Rough figures, taken from calculations and perturbed at random

The N–Ta complex (NO–TaHf) in polar orthorhombic HfO₂ [Pca2₁] was studied in approximate hybrid DFT (HSE06) (remark: some electrons of N_O–Ta_Hf(-6) may be the host's own; N_O–Ta_Hf(-6) may not be converged; some electrons of N_O–Ta_Hf(-8) may be the host's own; N_O–Ta_Hf(-8) may not be converged), where its (−6/−8) transition level above the valence band equals 6.53 eV.